A fitted model's guesses for known or invented materials (not calculations)

## 1L-PdS2 contacted by Mo(111)
ML-r2SCAN+rVV10 with HSE06 band edges results
remark: this method failed a lab check
barrier height ΦBn: 1.27 eV

## 1L-GaSe contacted by Ta(110)
ML-r2SCAN+rVV10 with HSE06 band edges results
remark: this method failed a lab check
barrier height ΦBn: 1.61 eV

## 1L-SnS contacted by Re(0001)
ML-r2SCAN+rVV10 with HSE06 band edges results
remark: this method failed a lab check
barrier height ΦBn: 0.91 eV

## 1L-BiOCl contacted by Au(111)
ML-r2SCAN+rVV10 with HSE06 band edges results
remark: this method failed a lab check
barrier height ΦBn: 0.13 eV

## 1L-PtS2 contacted by Co(10-10)
ML-r2SCAN+rVV10 with HSE06 band edges results
remark: this method failed a lab check
barrier height ΦBn: 1.31 eV

## 1L-PtSe2 contacted by Td-WTe2
ML-r2SCAN+rVV10 with HSE06 band edges results
remark: this method failed a lab check
barrier height ΦBn: 0.74 eV

## 1L-WS2 contacted by Cu(111)
ML-r2SCAN+rVV10 with HSE06 band edges results
remark: this method failed a lab check
barrier height ΦBn: 0.56 eV

## 1L-GaTe contacted by TaN(100)
ML-r2SCAN+rVV10 with HSE06 band edges results
remark: this method failed a lab check
barrier height ΦBn: 0.47 eV

## 1L-ZrS2 contacted by Ta(100)
ML-r2SCAN+rVV10 with HSE06 band edges results
remark: this method failed a lab check
barrier height ΦBn: 0.66 eV

## 1L-PtSe2 contacted by Pd(100)
ML-r2SCAN+rVV10 with HSE06 band edges results
remark: this method failed a lab check
barrier height ΦBn: 1.12 eV

## 1L-ZrS3 contacted by In(001)
ML-r2SCAN+rVV10 with HSE06 band edges results
remark: this method failed a lab check
barrier height ΦBn: 0.07 eV

## 1L-PdSe2 contacted by W(110)
ML-r2SCAN+rVV10 with HSE06 band edges results
remark: this method failed a lab check
barrier height ΦBn: 1.14 eV